Within ML-r2SCAN+rVV10, Br1 C1 F1 Y2 (R3m, rhombohedral) is found to have an estimated band-gap energy of 1.3 eV. RbNaCu4Se2S2 (P3m1) was studied in ML-r2SCAN, where its K0 equals 47 GPa. crystalline Lu on an a-Al2O3 substrate was studied in ML-r2SCAN (remark: a learned potential made the glass), where its unrelaxed W_sep equals 4.8 J m⁻². Au5 Mg2 Zn1 (I4/mmm, tetragonal) was studied in ML-r2SCAN, where its plasma frequency ωp equals 7.7 eV.